Predictions of a model fitted to DFT for real and hypothetical materials:

ML-r²SCAN run on bcc niobium metal, Cu at infinite dilution finished: heat of solution ΔH_sol from the pure element = 0.46 eV
ML-PBE0 run on MoAl2O5 (space group P63/mmc, no. 194), Mg_{Al} defect (remark: further charges may be stable) finished: (0/1-) level relative to the valence band maximum = 0.76 eV
ML-r²SCAN run on TiIr3O12 (space group P4/mmm, no. 123) finished: predicted band gap = 0.00 eV
ML-r2SCAN on a learned potential's paths run on YNiGa2 (space group Cmcm), Y migration by the vacancy mechanism, path: the easiest finished: migration barrier = 1.82 eV
an ML model of a dielectric-dependent hybrid + spin-orbit coupling run on β-AlGaO3/β-In0.5Al0.5GaO3 heterostructure, pseudomorphic on β-Al0.25Ga1.75O3(001) (remark: this method failed a lab check) finished: conduction band discontinuity ΔE_c (positive if higher in the second layer) = -0.98 eV
ML-r2SCAN+rVV10 run on glassy lanthanum hafnium zirconium oxide (La0.73Hf0.23Zr0.04O1.635) (remark: a learned potential made the glass) finished: elastic modulus (E) = 91 GPa
ML-r2SCAN+rVV10 with HSE06 band edges run on cubic InP(110) with a tetragonal NiF2(100) overlayer finished: valence band discontinuity ΔE_v (positive if higher in the film) = -2.85 eV
an ML model of the study of adsorption in HSE06 (starting from r2SCAN's structures) run on (211)-oriented InLaTe2 surface (space group I41/amd, no. 141) finished: HSE06 ΔE_ads(H) = 0.57 eV